Approximate values: calculated results with some random noise added.

Entry for a defect pair of a vacant Cd site and a substitutional P impurity at the Te site in CdTe (cadmium telluride) (remark: P_Te–v_Cd(+3) can rearrange into a lower defect; P_Te–v_Cd can rearrange into a lower defect): approximate DFT (r2SCAN) metastable trap level E_t − E_v (3+/2+) = -0.13 eV.
Note on Zn on diamond(111) (remark: this method failed its lab check): φ_Bp with approximate r2SCAN with HSE06 band edges is 0.74 eV.
For the trap level E_t − E_v (5+/3+) for a defect pair of a substitutional N impurity at the O site and a substitutional Mg impurity at the Hf site in m-hafnia (remark: the host may rearrange around Mg_Hf–N_O(+5); Mg_Hf–N_O(+5) may not be converged; Mg_Hf–N_O(+3) has rearranged away from the named sites), the approximate hybrid DFT (HSE06) value is 0.76 eV.
We consider Sn migration by the vacancy mechanism in Ti (P63/mmc, hcp, on Ti's site, paired with a vacancy of Ti), for which the approximate DFT (r2SCAN) diffusional activation energy is 2.5 eV.
The value we adopt for the approximate HSE06 (Ansatz, unrelaxed) change in electron Schottky barrier height of As for Si in plane 4 (site 4, with 4 Si as neighbours) at a contact of amorphous Ti0.50Si0.50 on Si, sample 14 is -0.7 eV.
